Predictions of a model fitted to DFT for known or invented materials (not simulated directly):

Calculations on a-Fe52P25Cr12Si11 with ML-r2SCAN (remark: a learned potential made the glass) yield a dens. of 6.38 g/cm3. Calculations on the Ag_Mg + Mg_Ag antisite pair in PdAg11Mg (C2/m) (charge: 0) with ML-r2SCAN yield an antisite pair formation energy (nearby sites) of -0.02 eV. Calculations on the (111) surface of Bi2FeGaO6 (Cm) with ML-r2SCAN+U yield a surface energy per unit area of 0.86 J m⁻². Calculations on C8H11FP6O7 (Cc) with ML-r2SCAN+rVV10 yield an enthalpy of formation of -0.78 eV/atom. Calculations on the TiTe2/ML SnS junction with ML-r2SCAN+rVV10 yield an unrelaxed work of separation W_sep of 0.33 J m⁻². Calculations on Ca8ZnIn2 (C2/m) with ML-r2SCAN yield a G-modulus of 16.0 GPa. With ML-r2SCAN+rVV10, we obtain for the Ti6O(0001) (P-31c)/Si(111) (Fd-3m) interface (remark: this method failed a lab check) a separation work of 3.93 J m⁻². Calculations on the (001) surface of Sn2AsIn3S8 (C2/m) with ML-r2SCAN yield an ionization potential (IP) of 5.51 eV. Calculations on Fm-3m LaBi(100) on Cmcm SnSe(010) with ML-r2SCAN+rVV10 with HSE06 band edges (remark: this method failed a lab check) yield an n-type Schottky barrier height of 0.08 eV. With ML-r2SCAN, we obtain for (Ac,Ra)Ox-inserted amorphous SiO2/HfO2 (inserted cations: 50% Ac, 50% Ra) (remark: a learned potential made the glass; this method failed a lab check; the HfO2 is largely crystalline) a gate threshold voltage shift of -0.861 V. Calculations on Cs3Ca2HfGaF14 (R-3) with ML-r2SCAN+rVV10 yield a bulk modulus B0 of 37.7 GPa. Calculations on MgHg3B2S7 (Cmcm) with ML-r2SCAN+rVV10 yield an average lattice thermal conductivity κL at 300 K without isotope scattering (Boltzmann transport equation, r2SCAN) of 0.63 W/m·K.